Source of all values: a machine-learned model estimating the named method's output, not calculations or measurements. Some random noise has been added.

The ML-HSE06 value of the Eb (positive if bound) for neutral defects for Ru in an interstitial position adjacent to Ta in an interstitial position (Ruᵢ–Taᵢ) in GaSb is about 2.20 eV.
The ML-HSE06 functional places the binding energy of the complex (neutral pair from neutral constituents, positive means attraction) for Ta in an interstitial position neighboring Ti in an interstitial position in 3C-SiC (#216) at 2.2 eV.
The entry for Al substituting for Si in the interfacial region of niobium/silicon(001) (remark: an idealized interface) records the ML-r2SCAN interfacial segregation energy (energy at the preferred interface site, taking the semiconductor interior as zero) as about -1.2 eV.
The ML-HSE06 binding energy of the complex (positive means attraction) for neutral pair from neutral constituents for a Ta substitutional on Si neighboring an interstitial Al atom in zinc-blende Si0.5Ge0.5 (atomically ordered alloy) is 1.60 eV.
Evaluating the binding energy for neutral defects (> 0 is attractive) for the Cl_O-P_Sn associate in cassiterite (tin dioxide) with ML-HSE06 gives 1.80 eV.
The total binding energy (energy released on assembling the neutral cluster from isolated neutral defects) that ML-HSE06 assigns to a single SGa2V defect in diamond cubic Si is 5.60 eV.
Note that the ML-r2SCAN segregation energy (dopant energy at the best interface site minus that inside the semiconductor) for an extra Ni atom between lattice sites at the interface that silicon(001) forms with palladium diarsenide (remark: an idealized interface) is about -1.5 eV.
The entry for one Al atom in an interstitial position at the dizirconium silicide/silicon(111) interface (remark: an idealized interface) records the ML-r2SCAN segregation energy per dopant atom as -1.88 eV.
In the case of the (B_i + Ni_Si) complex in diamond cubic Si (Fd-3m), the binding energy (positive if they attract) (between neutral defects) from ML-HSE06 is 3.88 eV.
For the binding energy (positive if they attract) (between neutral defects) of C(O)-B(i) in sinoite (Si2N2O), ML-HSE06 yields 5.7 eV.
In the ML-HSE06 description of a substitutional phosphorus impurity at the gallium site paired with vanadium at an interstitial site in zinc-blende GaSb (F-43m, no. 216), the association energy (neutral defects, energy cost of separating the pair) is 1.5 eV.
The ML-r2SCAN data give the segregation energy (energy change on moving the dopant from inside the semiconductor to its most stable interface site) for Hf at an interstitial site at the plane of contact between erbium monosilicide and germanium(110) (remark: an idealized interface) as about -2.6 eV.
This section concerns the Be<sub>Si</sub>–Li<sub>i</sub> center in Si, whose binding energy (positive if they attract) (between neutral defects) in ML-HSE06 is about 1.94 eV.
In the case of In-site Na complexed with P-site O in indium(III) phosphide, the Eb (> 0 is attractive) for neutral defects from ML-HSE06 is 2.47 eV.
Evaluating the relaxed interfacial work of separation for the interface between ruthenium(0001) and molybdenum mononitride (10-10) (δ-MoN structure) containing 1.1e15 atoms/cm² of Mg (remark: not checked against measurements) with ML-r2SCAN gives 2.2 J m⁻².
